Estimated by a model fitted to DFT

## cubic ScSb(100)/fcc Cu(110) interface
estimated r2SCAN+rVV10 results
interface separation energy: 1.84 J m-2